FrPaAs2 (R-3m), temperature: 300 | ML-r2SCAN+rVV10 | mean lattice thermal conductivity with one isotope of each element at 300 K by the Boltzmann equation in r2SCAN: 3.13 W/(m K)